Surrogate-model predictions for materials that may not exist (not first-principles results)

FeIr4Zn2Sn (No. 99) by ML-r²SCAN => ΔHf -0.21 eV per atom
AgCoClS (P21/m) by ML-r²SCAN => ΔHf -0.48 eV per atom
Y4CoNi2CuSn4 (P21/m) by ML-r²SCAN => ΔHf -0.60 eV per atom
ScGa3 (No. 59) by ML-r²SCAN => ΔHf -0.48 eV per atom
YbNiIr2O8 (No. 13) by ML-r2SCAN+U => ΔHf -1.43 eV per atom
LuTiGaRu (No. 71) by ML-r²SCAN => ΔHf -0.57 eV per atom
CoPd2Se2 (No. 72) by ML-r²SCAN => ΔHf -0.22 eV per atom
Sr2InBiPbO2 (No. 14) by ML-r2SCAN+rVV10 => ΔHf -1.74 eV per atom
Au6GaGe (No. 2) by ML-r²SCAN => ΔHf 0.01 eV per atom
Sc4CS (No. 12) by ML-PBEsol => ΔHf -0.94 eV per atom
MnO(PO4) (Pnma) by ML-r2SCAN+U => ΔHf -1.90 eV per atom
Cs5UO6 (No. 12) by ML-r2SCAN+rVV10 => ΔHf -2.24 eV per atom